Estimates, from a fitted model

Columns: ML-estimated static relative permittivity; ML-estimated atomic volume [Å³]
Sb$_{2.4}$Ti$_{0.6}$O$_{4}$: 47 15.48
FeO$_{6}$RhSr$_{3}$: 13 13.38
SrZr$_{0.6}$Ti$_{0.4}$O$_{3}$: 77 13.01
Ba$_{3}$CoO$_{9}$V$_{2}$: 15 14.37
Ca$_{2}$FeO$_{7}$Si$_{2}$: 11 12.83
Ga$_{6}$Mn$_{2}$S$_{12}$Te: 10 22.6
Ca$_{2}$GdN$_{2}$O$_{8}$Ta$_{3}$: 40 12.94
Ca0.19Sr0.81MnO3: 44 11.39
PbCl$_{0.02}$I$_{1.98}$: 20 41.8
Ca(BrO3)2: 6.8 15.42
Li2PbCr2O8: 14 13.06
Ba1.96Ca0.04SeO4 (Fd-3m): 12 18.72
Li8HfO6: 11 9.08
Tm$_{0.8}$Er$_{1.2}$SO$_{2}$: 14 15.94
Bi$_{0.15}$Y$_{0.85}$VO$_{4}$: 14 13.55
BrIPb: 28 34.4